{"compound": "cadmium indium aluminum telluride (CdInAlTe4)", "space_group": "I-4, no. 82", "system": "neutral Al-site vacancy (VAl), Al-rich growth conditions", "method": "ML-r2SCAN", "formation energy [eV]": 3.34}
{"compound": "Li6LaGaSbN3", "space_group": "Pmn2_1, no. 31", "system": "neutral La-site vacancy (VLa), La-rich growth conditions", "method": "ML-r2SCAN", "formation energy [eV]": 5.92}